# ML estimates for real and hypothetical materials (not first-principles results)

crystal; space group; theory; result
Cu2Ag3Au3; P6/mmm, #191; ML-DFT (r2SCAN); room-temperature resistivity 3.79 micro-ohm cm
K3Na3ErIn3I12; P-1, #2; ML-r²SCAN and r²SCAN+rVV10; static k value 11.6
Rh(111) coating on ZnTiO3(10−14); -; ML-r²SCAN+rVV10 with HSE06 band edges; Schottky barrier to the conduction band 1.75 eV
Ag(111) on SiO2(110) (rutile structure); -; ML-r²SCAN+rVV10 with HSE06 band edges; Schottky barrier to the conduction band 2.97 eV